crystal & symmetry & method & shear modulus [GPa] \\
\hline
intermetallic Pd$_{2}$AuPb & P4/mmm & ML-PBEsol & 27 \\